Learned estimates of DFT results for real and hypothetical materials:

GaFe4AsPt3 (C2/c) by ML-r²SCAN -> spin polarization of the current 56 %
Fe4Ni2GaSi (P-43m) by ML-r²SCAN -> ε″ (interband, 1.5 eV) 22.2
Rh3Mg2TaO9 (P21/c) by ML-r²SCAN -> predicted energy gap including spin-orbit interaction 1.25 eV
Ca3HfTi2N6 (C2/m) by ML-r2SCAN shifted to the HSE06 gap -> long-wavelength birefringence 0.189
zircon-type HfSiO4(100) on cubic PbS(110), lattice match 2 by ML-r2SCAN+rVV10 -> shortest distance across the interface 2.49 angstrom
CaP (P-6m2), at 300 K by ML-r2SCAN+rVV10 -> percentage of κ_lat carried by phonon coherences 2.1
AlTa6C3S6 (C2/m) by ML-r²SCAN (remark: probably metallic, and in good metals electrons carry most of the heat) -> κ_min 1.00 W/(m K)
ZnBe3Se4 (P-43m), Si on Be's site, in the growth that favours it most by ML-r2SCAN with HSE06 band edges (remark: further charges may be stable) -> formation energy at the VBM for charge state -1 5.80 eV
ε-Cu15Si4(110) on rhombohedral MgCN2(01-12) by ML-r2SCAN+rVV10 -> shortest distance across the interface 2.02 angstrom
AuTlSb (Pna21) by ML-r2SCAN+rVV10 -> ε″ (interband, 3 eV) 16.9
cubic MgRh2O4(100) on tetragonal BaTiO3(100) by ML-r2SCAN+rVV10 -> interfacial dipole energy -0.42 eV
AlInGa2Se2S3 (Pm) by ML-r²SCAN -> total magnetic moment per atom 0.000 μB per atom